Within ML-r²SCAN, InMgCu4Al2 (space group #143) is found to have a spectral extent of optical hyperbolicity of 0.000 eV. Within ML-r²SCAN, Sc3AlGaP2 (space group #51) is found to have a spectral extent of optical hyperbolicity of 0.000 eV. Within ML-r²SCAN, SrNb5W6 (space group #71) is found to have a spectral extent of optical hyperbolicity of 0.000 eV. MgRu2Si (space group C2/c) was studied in ML-r²SCAN, where its spectral extent of optical hyperbolicity equals 0.000 eV. Zr3Ni2Cs3 (space group #189) was studied in ML-r²SCAN, where its spectral extent of optical hyperbolicity equals 0.002 eV. Ca10Mg6InSn3 (space group #47) was studied in ML-r²SCAN, where its spectral extent of optical hyperbolicity equals 0.000 eV. Within ML-r²SCAN, Ca2PdAu (space group #111) is found to have a spectral extent of optical hyperbolicity of 0.000 eV. MnV3 (space group I4/mmm) was studied in ML-r²SCAN, where its spectral extent of optical hyperbolicity equals 0.000 eV. NbCrSi4 (space group #12) was studied in ML-r²SCAN, where its spectral extent of optical hyperbolicity equals 0.000 eV. Within ML-r²SCAN, Zr5GeB2 (space group #140) is found to have a spectral extent of optical hyperbolicity of 0.000 eV. Within ML-r²SCAN, CoAsTe (space group #14) is found to have a spectral extent of optical hyperbolicity of 0.000 eV. Within ML-r²SCAN, Ti5WIr4 (space group #123) is found to have a spectral extent of optical hyperbolicity of 0.000 eV.